Surrogate-model predictions

According to ML-HSE06, the Hf_Ga-C_i pair in wurtzite GaN has a binding energy when E_F lies at the conduction band's bottom of 1.24 eV. At the ML-predicted HSE06 level, a C_Hf substitution paired with Cd substituting for Hf in monoclinic HfO2 shows a binding energy for E_F pinned at the conduction band's bottom of -1 eV.